Estimates for ideal, clean interfaces

At the surrogate r²SCAN+rVV10 level, the orthorhombic ScGe(111)/half-Heusler YNiSb(110) interface (remark: this method failed a lab check: work of separation) shows a work of separation of 1.9 J/m². At the surrogate r²SCAN+rVV10 level, the hexagonal LaZn5(10-10)/CsCl-type NdCd(100) interface shows a work of separation of 2.5 J/m². According to surrogate r²SCAN+rVV10, P63/mmc Tl(0001) on P-62m SrAs(10-10) (remark: this method failed a lab check: work of separation) has a work of separation of 0.9 J/m². According to surrogate r²SCAN+rVV10, the tetragonal TaAs(101)/cubic TiRu(100) interface has a work of separation of 4.1 J/m². According to surrogate r²SCAN+rVV10, the rhombohedral TlErS2(0001)/InSe(0001) [P63/mmc] interface has a work of separation of 0.2 J/m². At the surrogate r²SCAN+rVV10 level, the cubic TaN(100)/hexagonal Sr(10-10) interface shows a work of separation of 1.4 J/m². At the surrogate r²SCAN+rVV10 level, the L12 NbIr3(100)/body-centered tetragonal In(101) interface shows a work of separation of 3.8 J/m². According to surrogate r²SCAN+rVV10, the fcc Pd(111)/trigonal Sb2Te(0001) interface has a work of separation of 2.2 J/m². According to surrogate r²SCAN+rVV10, I4/mmm Gd2BiO2(001) on R-3m CuRhO2(10-14) (remark: this method failed a lab check: work of separation) has a work of separation of 3.8 J/m². At the surrogate r²SCAN+rVV10 level, the tetragonal BaMoO4(001)/orthorhombic PdS2(001) interface shows a work of separation of 0.5 J/m². According to surrogate r²SCAN+rVV10, P6/mmm YB2(10-11) on P4/nmm ZrS(001) has a work of separation of 1.4 J/m². According to surrogate r²SCAN+rVV10, the cementite-type Cr3C(010)/rutile IrO2(100) interface has a work of separation of 6.1 J/m². At the surrogate r²SCAN+rVV10 level, the orthorhombic CaAg(001)/olivine-type BeAl2O4(100) interface (remark: this method failed a lab check: work of separation) shows a work of separation of 2.5 J/m². At the surrogate r²SCAN+rVV10 level, the trigonal Ce2N2Se(01-11)/tetragonal Sr2ZnN2(001) interface shows a work of separation of 0.9 J/m². According to surrogate r²SCAN+rVV10, the tetragonal Ti2N(110)/tetragonal BaTe2(100) interface (remark: this method failed a lab check: work of separation) has a work of separation of 2.6 J/m². According to surrogate r²SCAN+rVV10, the trirutile Bi2MgO6(110)/cubic ZnS(110) interface has a work of separation of 1.4 J/m². At the surrogate r²SCAN+rVV10 level, the antifluorite Rh2P(100)/orthorhombic CaAg(001) interface shows a work of separation of 3 J/m². At the surrogate r²SCAN+rVV10 level, the rock-salt ThSe(100)/α-MoB(001) interface shows a work of separation of 2.6 J/m². At the surrogate r²SCAN+rVV10 level, P6/mmm NbB2(10-11) on Pnma GdAlO3(001) (remark: this method failed a lab check: work of separation) shows a work of separation of 1.6 J/m². According to surrogate r²SCAN+rVV10, the trigonal SrMg2Sb2(0001)/tetragonal CuGaSe2(110) interface has a work of separation of 0.7 J/m². According to surrogate r²SCAN+rVV10, Pbcn Mo2C(010) on R-3m PdCoO2(01-12) has a work of separation of 3.3 J/m². At the surrogate r²SCAN+rVV10 level, the hexagonal Hf2S(0001)/L12 ThRh3(111) interface shows a work of separation of 4.6 J/m². According to surrogate r²SCAN+rVV10, the cubic Fe(111)/orthorhombic Co2Si(001) interface has a work of separation of 4.9 J/m². At the surrogate r²SCAN+rVV10 level, the tetragonal Mo5Si3(110)/rhombohedral RbHoO2(10-14) interface (remark: this method failed a lab check: work of separation) shows a work of separation of 1.3 J/m². At the surrogate r²SCAN+rVV10 level, P4/mmm CoPt(100) on F-43m AgI(110) (remark: this method failed a lab check: work of separation) shows a work of separation of 1.4 J/m². According to surrogate r²SCAN+rVV10, the rhombohedral Pd20Te7(01-12)/tetragonal CoPt(001) interface has a work of separation of 3.2 J/m². At the surrogate r²SCAN+rVV10 level, the cubic MnS(100)/rock-salt CdO(100) interface shows a work of separation of 0.9 J/m². At the surrogate r²SCAN+rVV10 level, C2/m Nb2Se(100) on Pm-3m VIr3(111) shows a work of separation of 3.2 J/m². At the surrogate r²SCAN+rVV10 level, the cubic AlP(110)/rhombohedral LiCoO2(10-14) interface shows a work of separation of 1.2 J/m². At the surrogate r²SCAN+rVV10 level, Ce(001) on ZnTiO3(10−14) (ilmenite structure) (remark: this method failed a lab check: a work of adhesion's change between two substrates) shows a work of separation of 2.3 J/m². According to surrogate r²SCAN+rVV10, the rock-salt ThSe(100)/WC-type MoP(10-11) interface has a work of separation of 2.6 J/m². According to surrogate r²SCAN+rVV10, Pm-3m LuMg(100) on R-3m SrSn2As2(0001) has a work of separation of 1.8 J/m².